{"compound": "C₇H₁₂I₃BrO₄S", "space_group": "P1̄", "method": "ML-r2SCAN+rVV10 shifted to the HSE06 gap", "direct absorption at 589 nm [per μm]": 0}
{"compound": "TaV₂RbO₈", "space_group": "Pnma", "method": "ML-r2SCAN shifted to the HSE06 gap", "direct absorption at 589 nm [per μm]": 0}